Formula; Space group; System; Functional; Result
GeNi2FeO6; R3; at 300 K; ML-r²SCAN+U; isotope-pure lattice thermal conductivity (LTC) 12.1 W/m-K
ordered Ga0.25Sc0.75N; Cm; -; ML-DFT (r2SCAN); lattice contribution to the thermal conductivity at 300 K (directional average, single isotope per element, r2SCAN + BTE) 36 W/m-K
Ag6 C2 F20 Pd3 Sr2; P-1; at 300 kelvin; ML-DFT (r2SCAN); isotope-pure lattice thermal conductivity (LTC) 0.51 W/m-K
O6 Sb2 Zn1; P-31m; -; ML-r²SCAN+rVV10; lattice contribution to the thermal conductivity at 300 K (directional average, single isotope per element, r2SCAN + BTE) 8.4 W/m-K
Al4 Cd1 Te8 Zn1; Pmma; -; ML-DFT (r2SCAN); lattice contribution to the thermal conductivity at 300 K (directional average, single isotope per element, r2SCAN + BTE) 2.73 W/m-K
Bi1 Li1 O2; R-3m; -; ML-DFT (r2SCAN); lattice contribution to the thermal conductivity at 300 K (directional average, single isotope per element, r2SCAN + BTE) 2.04 W/m-K
Ge1 Mg6 Sn2; Cc; at 300 kelvin; ML-DFT (r2SCAN); isotope-pure lattice thermal conductivity (LTC) 2.29 W/m-K
Br1 Cd1 I1; Pmmn; at 300 kelvin; ML-DFT (r2SCAN); isotope-pure lattice thermal conductivity (LTC) 0.97 W/m-K
Cu2 N1 O9 Zr2; Pnma; at 300 kelvin; ML-DFT (r2SCAN); isotope-pure lattice thermal conductivity (LTC) 2.77 W/m-K
VRe2O9; Cmc21; at 300 K; ML-r²SCAN+U; isotope-pure lattice thermal conductivity (LTC) 1.81 W/m-K
Ca2 S4 Ti1; Pnma; at 300 kelvin; ML-r²SCAN+rVV10; isotope-pure lattice thermal conductivity (LTC) 3.8 W/m-K
Br6 Pb1 Pu1 Tl1; P-31c; at 300 kelvin; ML-r²SCAN+U; isotope-pure lattice thermal conductivity (LTC) 0.39 W/m-K
In1 La1 S3; Pna21; at 300 kelvin; ML-DFT (r2SCAN); isotope-pure lattice thermal conductivity (LTC) 1.39 W/m-K
In1 P3 Sr3; Pnma; at 300 kelvin; ML-DFT (r2SCAN); isotope-pure lattice thermal conductivity (LTC) 1.98 W/m-K
Dy1 Na1 S2; R-3m; at 300 kelvin; ML-DFT (r2SCAN); isotope-pure lattice thermal conductivity (LTC) 4.3 W/m-K
Ca1 Cu2 Ge1 S4; P3121; -; ML-DFT (r2SCAN); lattice contribution to the thermal conductivity at 300 K (directional average, single isotope per element, r2SCAN + BTE) 1.30 W/m-K